* NbTa9O25 (I-4): ML-r2SCAN meta-GGA hole mass 6.4 m_e
* NaCo2As3O10 (P-1): ML-r2SCAN+U estimated band gap 2.75 eV
* Mo(110) on BP(110) (zinc blende structure): ML-r2SCAN+rVV10 (remark: this method failed a lab check) work of separation 3.62 J/m²
* Al3Ni3Ge2SbO14 (P321): ML-r2SCAN meta-GGA shear modulus 73 GPa
* GaSeI (I41/a), (001) surface: ML-r2SCAN+D4 ionization energy 6.48 eV
* NiAl(110)/1L-arsenene: ML-r2SCAN+rVV10 with HSE06 band edges (remark: this method failed a lab check) electron barrier 0.66 eV
* In0.875Al0.0625Ga0.0625P/Al0.5Ga0.5As0.125Sb0.875 heterostructure, pseudomorphic on InP(001): ML-HSE06 + SOC (remark: this method failed a lab check) hole barrier from the first layer into the second -0.99 eV
* AlxGa1−xAs (x = 0.3125)/GaAs1−xSbx (x = 0.5) heterostructure, pseudomorphic on GaSb(001): ML-HSE06 + SOC (remark: this method failed a lab check) electron barrier from the first layer into the second 0.03 eV
* HfLi4Te3S (C2/c), at 300 K: ML-r2SCAN+rVV10 isotopically pure lattice thermal conductivity 1.21 W/(m K)
* Cu8Th8Dy2Sr4O17 (Cmmm): ML-r2SCAN meta-GGA bulk modulus 118 GPa
* Ti2Y2O7 (Fd-3m), (111) surface: ML-RPBE adsorption energy of H by RPBE -0.10 eV
* Sb(0001)/1L-ZrS2: ML-r2SCAN+rVV10 unrelaxed work of separation 0.28 J/m²
* Al0.8125Ga0.1875As0.5Sb0.5/InAs0.25P0.75 on In0.75Al0.25As(001): ML-HSE06 + SOC (remark: this method failed a lab check) electron barrier from the first layer into the second -0.78 eV
* KTa0.75Nb0.25O3/SrTiO3 on YAl0.25Lu0.75O3(001): an ML model of a dielectric-dependent hybrid + SOC (remark: this method failed a lab check) electron barrier from the first layer into the second 0.24 eV
* Bi2Gd3O5Cl5 (P21/m): ML-PBE0 estimated band gap 5.60 eV
* tetragonal Sn(110)/orthorhombic ZrSi(010): ML-r2SCAN+rVV10 (remark: this method failed a lab check) work of separation 1.75 J/m²